Machine-learning estimates, not calculations

Si2N2O (Cmc21), migration of interstitial iron, orthorhombic, charge +3 by estimated r2SCAN => migration enthalpy 0.76 eV
hexagonal GeO2, Al at a site normally held by Ge paired with Si substituting for Ge at nearest-neighbour distance by ML-predicted HSE06 (remark: shallow levels aren't counted) => 0/-1 charge-state transition energy above the VBM 1.65 eV
monoclinic ZrO2, 1NN complex of the Ti-on-Zr substitution with In substituting for Zr by ML-HSE06 => binding energy (Fermi level at mid-gap) 0.14 eV
zinc-blende GaP (F-43m), Ca substituting for Ga immediately neighbouring a single Li atom replacing Ga by surrogate HSE06 => binding energy in the neutral charge state 0.62 eV
θ-Al2O3, nearest-neighbor pair of rhenium in place of one aluminum atom and substitutional rhenium on the aluminum sublattice by surrogate HSE06 => pair binding energy at total charge -2 0.46 eV
B4 ZnO, interstitial H and the K interstitial side by side by ML-estimated HSE06 => fixed-charge binding energy (q = +2) -0.33 eV
cubic CaF2, Re_Ca substitutional defect adjacent to Y occupying one Ca site by ML-HSE06 => fixed-charge binding energy for Re_Ca(0) + Y_Ca(+1) → Re_Ca–Y_Ca(+1) 0.23 eV
GaSb-I, complex of silicon substituting for antimony and substitutional titanium on the gallium sublattice by surrogate HSE06 => neutral-state association energy 1.07 eV